Estimated by a model fitted to DFT

{"formula": "SiC", "sg": "P63mc", "case": "As migration by the interstitial mechanism, 4H, charge +1", "xc": "ML-r2SCAN", "activation energy for migration [eV]": 2.28}